Estimated by a model fitted to DFT

## TiSi2(010) (Cmcm) with a cubic Fe(110) overlayer
surrogate r2SCAN+rVV10 results
W_sep: 4.39 J m⁻²

## I4/mcm Ta2Si(112) on Fm-3m Co2MnSi(111)
surrogate r2SCAN+rVV10 results
W_sep: 4.57 J m⁻²

## rhombohedral Bi(01-15) with a fcc Cu(111) overlayer
surrogate r2SCAN+rVV10 results
W_sep: 1.49 J m⁻²

## cubic PbTe(100) with a kesterite Cu2ZnSnS4(100) overlayer
surrogate r2SCAN+rVV10 results
W_sep: 0.42 J m⁻²

## perovskite YScO3(100) with a fcc Pt(110) overlayer
surrogate r2SCAN+rVV10 results
remark: this method failed a lab check: work of separation
W_sep: 1.93 J m⁻²

## P4/mmm FePt(001) on P63/mmc PdTe(10-10)
surrogate r2SCAN+rVV10 results
W_sep: 2.34 J m⁻²

## L-Mg2NF(001) with a hexagonal WSe2(0001) overlayer
surrogate r2SCAN+rVV10 results
W_sep: 0.47 J m⁻²

## F-43m AlSb(100) on F-43m ScPtSb(100)
surrogate r2SCAN+rVV10 results
W_sep: 2.01 J m⁻²

## β-Lu2Si2O7(010) with a rhombohedral Bi2Te2S(0001) overlayer
surrogate r2SCAN+rVV10 results
W_sep: 0.43 J m⁻²

## hexagonal AuSn(10-10) with a cubic ZrN(100) overlayer
surrogate r2SCAN+rVV10 results
W_sep: 1.37 J m⁻²

## rhombohedral ZnTiO3(0001) with a c-BN(111)B overlayer
surrogate r2SCAN+rVV10 results
W_sep: 3.02 J m⁻²

## hexagonal TaB2(10-12) with a C15 HfMo2(111) overlayer
surrogate r2SCAN+rVV10 results
W_sep: 4.71 J m⁻²

## tetragonal K2MgH4(001) with a rhombohedral LaCuO3(01-12) overlayer
surrogate r2SCAN+rVV10 results
remark: this method failed a lab check: work of separation
W_sep: 1.97 J m⁻²

## rhombohedral Ca2AsI(0001) with a hexagonal ZnS(0001)A [4H polytype] overlayer
surrogate r2SCAN+rVV10 results
W_sep: 0.69 J m⁻²

## Zn(0001)/MgWO4(010) (wolframite type)
surrogate r2SCAN+rVV10 results
remark: this method failed a lab check: a work of adhesion's change between two substrates
W_sep: 0.36 J m⁻²

## hexagonal MgB2(10-11) with a tetragonal CuAu(110) overlayer
surrogate r2SCAN+rVV10 results
W_sep: 2.36 J m⁻²